Crystal; Space group; System; Theory; Remark; Result
PmRhO3; #62; -; ML-r2SCAN; -; CBM effective mass 2.30 mₑ
MgSr2Cu3O6; R3; -; ML-r²SCAN+U; -; formation energy per atom -1.85 eV atom⁻¹
LaMg2PN4; #31; -; ML-r2SCAN; -; CBM effective mass 0.81 mₑ
R-3m Ba3P2O8(01-15) on P63mc CdS(10-10); -; -; ML-r²SCAN+rVV10; this method failed a lab check; work of interfacial separation 0.63 J m-2
cubic strontium fluoride (111)/trigonal zirconium disulfide (0001) stack; -; -; ML-r²SCAN+rVV10; this method failed a lab check; work of interfacial separation 0.26 J m-2
Mn4NbIn3Fe6Pd18(201) surface; #83; -; ML-r2SCAN; -; surface energy σ 1.65 J m-2
molybdenum dichloride dioxide; #9; -; ML-r²SCAN+D4; -; estimated energy band gap 2.38 eV
vanadium monoboride (101)–iron (110) interface; -; -; ML-r²SCAN+rVV10; this method failed a lab check; work of separation (WoS) 4.64 J m-2
bismuth scandate/potassium niobate interface, pseudomorphic on K0.5Ag0.5TaO3(001); -; -; an ML model of a dielectric-dependent hybrid+SOC; this method failed a lab check; conduction band discontinuity ΔEc (positive if higher in the second layer) -1.32 eV
ordered Cs2Te0.125Se2S0.875; #205; -; ML-r²SCAN+rVV10; -; incompressibility 14.6 GPa
tantalum(V) nitride (110)–vanadium (110) interface; -; -; ML-r²SCAN+rVV10 with HSE06 band edges; -; electron Schottky barrier 0.24 eV
a-Si0.77Y0.11P0.12O1.066N0.626; -; -; ML-r2SCAN; a learned potential made the glass; static dielectric constant ε0 6.99
CdAl2Te4; #121; at 300 K; ML-r2SCAN; -; lattice thermal conductivity κ_pure of isotopically pure material 4.8 W/mK
tetragonal silver aluminum sulfide (101)/rhombohedral KYS2 (0001) stack; -; -; ML-r²SCAN+rVV10; this method failed a lab check; work of interfacial separation 0.31 J m-2
GaAlO3; #33; Si-on-Ga substitution; ML-r²SCAN with HSE06 band edges; further charges may be stable; (+/0) charge transition level above the VBM 5.18 eV
Ta4Rh5P5(101) surface; #82; from the bulk band edges; ML-HSE06; -; ionisation energy 5.07 eV